Task: estimate the ML-r2SCAN shifted to the HSE06 gap result for tetragonal Ag2LiSbS4 (I-42m).
Answer: long-wavelength birefringence 0.053

Q: What does ML-r2SCAN meta-GGA give for tetragonal PbSn3Au4 (I4/mmm) (remark: probably metallic, and in good metals electrons carry most of the heat)?
A: The minimum phonon thermal conductivity is 0.330 W/m·K.

Q: What does ML-r2SCAN meta-GGA give for orthorhombic SnTi2NaGe3C4 (Pmmn)?
A: The lowest of the three principal unscreened plasma energies is 0.63 eV.

Task: estimate the ML-r2SCAN meta-GGA result for In2Au6GeB (R-3m).
Answer: minimum plasma energy ħω_p 4.95 eV

Q: What does ML-r2SCAN+rVV10 shifted to the HSE06 gap give for monoclinic Rb2O2Br (C2/m)?
A: The refractive-index anisotropy at 589 nm is 0.101.

Task: estimate the ML-r2SCAN meta-GGA result for NaTlZn2SiF12 (Pca21).
Answer: energy separation between the two lowest conduction bands 0.70 eV

Q: What does ML-r2SCAN+U shifted to the HSE06 gap give for monoclinic NiCa2TeO6 (C2/m)?
A: The photon energy at which the direct absorption coefficient reaches 10 μm⁻¹ is 5.08 eV.

Task: estimate the ML-r2SCAN+rVV10 result for monoclinic GeSSe (P21/m) (calculated at 300 K).
Answer: κ_L,c 1.63 W/m·K